A fitted model's guesses for real and hypothetical materials

When HfFe₄P₃ in P4/mmm, #123 is calculated with ML-r²SCAN, the shear modulus is 117 GPa.
We ran ML-r²SCAN on the (101̄1) face of Hf₂Lu₂N in P6₃/mmc, #194 and found that its work function φ is 3.5 eV.
When interstitial Mg in MgGeO3 in P-1 is calculated with ML-HSE (remark: further charges may be stable), the (0/1+) thermodynamic transition level above the valence band edge is 4.2 eV.
When V_Cu⁰ in Cu₃MgO(PO₄)₂ in Cm, #8 (copper-rich environment) is calculated with ML-r2SCAN+U, the energy of formation is 3.3 eV.
When TiPt4S3 in I4/mmm is calculated with ML-r²SCAN, the plasma energy is 2.4 eV.
When AlGaN₂ (0001) with a Ni₂Si overlayer is calculated with ML-r2SCAN with HSE06 band edges (remark: this method failed a lab check), the Schottky barrier Φn is 1.9 eV.
We ran ML-r2SCAN+rVV10 on Ce₄Te₃ in I4̄3d, #220 and found that its plasma energy is 1.3 eV.
We ran an ML model of a learned potential on non-crystalline Si-Sc-Ta-Al-O-N (cation ratio Si:Sc:Ta:Al = 38:27:27:8, N/(N+O) = 0.35) and found that its ρ_mass is 4.8 g/cm^3.
When CsRbIrF₆ in P312, #149 is calculated with ML-HSE, the predicted electronic band gap is 2.2 eV.
When NaTaTi7O16 in P6/m is calculated with ML-r²SCAN, the predicted electronic band gap is 0.0 eV.
We ran ML-r2SCAN+rVV10 on Nb(110) on SrVO3(110) (cubic perovskite structure) (remark: this method failed a lab check) and found that its ideal work of separation (W_sep) is 2.6 J/m².
When non-crystalline Hf-Ge-O-N (cation ratio Hf:Ge = 57:43, N/(N+O) = 0.2) is calculated with ML-r²SCAN (remark: a learned potential made the glass), the static dielectric constant ε0 is 16.
We ran ML-r²SCAN on Mo₂CrGe₂B in R3̄m, #166 and found that its formation energy per atom is -0.1 eV/atom.
We ran ML-r2SCAN+rVV10 with HSE06 band edges on Sb_Pt in HfPtSi in F4̄3m, #216 (under the most favorable growth conditions for the defect) (remark: further charges may be stable) and found that its defect formation energy E^f for a mid-gap Fermi level is 2.2 eV.
When Ba₂CaFe₃O₆ in P1̄, #2 is calculated with ML-HSE, the predicted electronic band gap is 2.5 eV.
We ran ML-r²SCAN on amorphous SiO2/HfO2 with an oxide layer of 75% Tc and 25% Ga (remark: a learned potential made the glass; this method failed a lab check; the HfO2 is largely crystalline) and found that its threshold-voltage change (ΔVTH) is -0.12 V.